Machine-learning estimates, not calculations

## Hf0.5Zr0.5O2 in hafnia's polar orthorhombic form, with Hf and Zr in alternate (001) planes, complex of Mn substituting for Hf and Ta substituting for Zr
estimated HSE06 results
binding energy (positive if they attract) (Mn_Hf(0) + Ta_Zr(+1) → Mn_Hf–Ta_Zr(+1)): 0.11 eV

## monoclinic HfO2 (space group P21/c), missing O atom next to a Li interstitial
surrogate HSE06 results
remark: shallow levels aren't counted
+1/0 level, VBM-referenced: 4.76 eV

## 4H-SiC, Fe_Si-Sn_Si complex
estimated HSE06 results
complex binding energy for total charge -1: -0.02 eV

## bixbyite In2O3, Ga at a site normally held by O adjacent to a single Nb atom replacing In
ML-HSE06 results
remark: shallow levels aren't counted
position of the +2/+1 level above the VBM: 1.34 eV

## zinc-blende ZnTe, Y on interstitial sites with charge +3
ML-r2SCAN results
hopping barrier for long-range diffusion: 1.27 eV

## alpha-quartz SiO2 (space group P3221), Mg on the Si sublattice immediately neighbouring P on the O sublattice
ML-estimated HSE06 results
binding energy (positive if they attract) (Fermi level at mid-gap): 2.68 eV

## zircon, ZrSiO4, Ni_Si-Sn_Zr pair
ML-estimated HSE06 results
pair binding energy (Ni_Si(+1) + Sn_Zr(0) → Ni_Si–Sn_Zr(+1)): 0.22 eV

## hafnon, HfSiO4, nearest-neighbor pair of Y replacing a Si atom and an Al_Si substitution
surrogate HSE06 results
binding energy in the neutral charge state: 0.62 eV